ML-r2SCAN+rVV10 with HSE06 band edges predicts that the monoclinic BaTi$_{2}$O$_{5}$(10$\bar{1}$)/orthorhombic Ag$_{2}$SeO$_{4}$(011) heterointerface has an E$_{v}$(film) - E$_{v}$(substrate) of 0.1 eV.
ML-r2SCAN+rVV10 with HSE06 band edges predicts that the rock-salt LiF(100)/RhN(111)A (F$\bar{4}$3m) heterointerface has an E$_{v}$(film) - E$_{v}$(substrate) of -4.6 eV.
ML-r2SCAN+rVV10 with HSE06 band edges gives the chalcopyrite AgGaTe$_{2}$(110)/cubic RbCaF$_{3}$(100) heterointerface an E$_{v}$(film) - E$_{v}$(substrate) of 4.4 eV.
ML-r2SCAN+rVV10 with HSE06 band edges gives the cubic SrTiO$_{3}$(100)/tetragonal Dy$_{2}$O$_{2}$Te(103) heterointerface (remark: 4f levels left out) an E$_{v}$(film) - E$_{v}$(substrate) of -2.6 eV.